These calculated values have been blurred a little, so none is exact.

The approximate HSE06 + spin-orbit coupling number for the electron barrier from the first layer into the second of AlAs/In<sub>x</sub>Ga<sub>1−x</sub>As (x = 0.5) grown on AlAs(001) is -0.4 eV.
Method: approximate HSE06 + spin-orbit coupling; property: electron barrier from the first layer into the second; structure: Hg<sub>x</sub>Cd<sub>1−x</sub>S (x = 0.125)/Cd<sub>x</sub>Mg<sub>1−x</sub>S (x = 0.8125) grown on InP(001); value: about 0.65 eV.
Turning to InAs<sub>1−x</sub>P<sub>x</sub> (x = 0.9375)/In<sub>0.6875</sub>Al<sub>0.3125</sub>As<sub>0.875</sub>P<sub>0.125</sub> grown on GaSb(001), the approximate HSE06 + spin-orbit coupling electron barrier from the first layer into the second amounts to about 0.10 eV.
Approximate HSE06 + spin-orbit coupling puts the electron barrier from the first layer into the second for In<sub>0.6875</sub>Al<sub>0.3125</sub>As<sub>0.25</sub>P<sub>0.75</sub>/In<sub>x</sub>Ga<sub>1−x</sub>P (x = 0.9375) grown on InP(001) at about -0.5 eV.
With approximate HSE06 + spin-orbit coupling, the electron barrier from the first layer into the second for Hg<sub>0.5</sub>Zn<sub>0.5</sub>S<sub>0.4375</sub>Te<sub>0.5625</sub>/CdS<sub>1−x</sub>Se<sub>x</sub> (x = 0.8125) grown on CdS<sub>0.1875</sub>Se<sub>0.8125</sub>(110) is 0.03 eV.
With the approximate dielectric-dependent hybrid + spin-orbit coupling functional, the electron barrier from the first layer into the second for β-Ga<sub>2</sub>O<sub>3</sub>/β-Al<sub>0.25</sub>In<sub>0.25</sub>Ga<sub>1.5</sub>O<sub>3</sub> grown on β-Al<sub>0.5</sub>Ga<sub>1.5</sub>O<sub>3</sub>(−201) works out to about 0.01 eV.
The table lists the approximate HSE06 + spin-orbit coupling electron barrier from the first layer into the second for Al0.875Ga0.125N/AlN on Al0.375Ga0.625N(0001) as 0.1 eV.
